Predictions of a model fitted to DFT for known or invented materials (not simulated directly).

| Compound | Space group | Case | Functional | Remark | Trap level E$_t$ − E$_v$ (1+/0) [eV] |
|---|---|---|---|---|---|
| Si$_3$As$_4$ | #215 | nitrogen dopant on an arsenic site | ML-DD-RSH-CAM | further charges may be stable | 0.0 |